These calculated values have been blurred a little, so none is exact

- 4H-SiC [P63mc], nearest-neighbor pair of a H_i interstitial and P at a C site: approximate HSE06 binding energy (positive if they attract) (P_C(+1) + H_i(+1) → P_C–H_i(+2)) -0.75 eV
- o-HfO2 [Pca21], C_O-H_i complex: approximate HSE06 complex binding energy for total charge +3 1.17 eV
- bixbyite Sc2O3, Mn_int in charge state +3, unpaired electrons: 4: approximate r2SCAN diffusion barrier (in all three dimensions) 1.24 eV
- monoclinic ZrO2, one Al atom in place of a host Zr atom adjacent to Si occupying one Zr site: approximate HSE06 (remark: the host may rearrange around Al_Zr–Si_Zr(+1)) binding energy (positive if they attract) (Al_Zr(0) + Si_Zr(+1) → Al_Zr–Si_Zr(+1)) 1.23 eV
- CdTe, Br(i) carrying total charge +1, zinc-blende: approximate r2SCAN migration barrier (in all three dimensions) 1 eV
- rock-salt MgO, substitutional titanium on the magnesium sublattice: approximate HSE06 energy of the +2/+1 transition above the valence band top 2.92 eV
- wurtzite GaN [P63mc], Al_Ga substitution paired with substitutional Fe on the Ga sublattice: approximate HSE06 binding energy (positive if they attract) (Al_Ga(0) + Fe_Ga(0) → Al_Ga–Fe_Ga(0)) 0.2 eV
- bixbyite Y2O3, vacancy of O next to interstitial H: approximate HSE06 thermodynamic charge transition level (-1/-2) from the valence band 5.77 eV
- hexagonal La2O3, H_i interstitial beside the oxygen vacancy: approximate HSE06 (remark: the atom fills the vacancy) transition level above valence band (+1/-2) 4.53 eV
- bulk 2H-WSe2, Cl on the Se site next to Mo on the W site: approximate HSE06 binding energy (positive if they attract) (Fermi level at the conduction band's bottom) 0.25 eV
- β-Ga2O3, Hf replacing a Ga atom paired with N on the O site: approximate HSE06 transition level above valence band (+3/+2) 1.13 eV
- wurtzite AlN, nearest-neighbor pair of Hf on the Al site and substitutional Hf on the Al sublattice: approximate HSE06 energy released by the reaction Hf_Al(+1) + Hf_Al(+1) → Hf_Al–Hf_Al(+2) -0.22 eV